Q: What does ML-r2SCAN+rVV10 give for a-BPbAlOx (B:Pb:Al = 55:31:14) (remark: a learned potential made the glass)?
A: The Young's modulus (Y) is 40 GPa.

Q: What does ML-r2SCAN+rVV10 with HSE06 band edges give for Zn_In in Pt5In2S6 (No. 14) (under the most favorable growth conditions for the defect) (remark: further charges may be stable)?
A: The ΔHf (EF = E_VBM + Eg/2) is 0.9 eV.

Task: estimate the ML-DFT-r2SCAN result for the ScHf8NdN12 (10-2) surface (No. 2).
Answer: surface energy per unit area 1.4 J/m2

Q: What does ML-DFT-r2SCAN give for a neutral O vacancy in Co5SiAg3O10 (R-3m) (O-rich)?
A: The ΔEf is 3.5 eV.

Q: What does ML-DFT-r2SCAN give for La2Sn5 on ZnS(001)?
A: The areal energy density of the interface is -0.5 J/m2.

Task: estimate the ML-r2SCAN+rVV10 result for bilayer GeBi2S4 (remark: this method failed a lab check).
Answer: work of separation W_sep 0.28 J/m2

Q: What does ML-HSE06+D3 give for Sr3Al2As4 (P2/m)?
A: The estimated band-gap energy is 1.5 eV.

Q: What does ML-r2SCAN+rVV10 give for amorphous Nb79B11Li10 oxide (remark: a learned potential made the glass)?
A: The density (d) is 4.0 g/cm^3.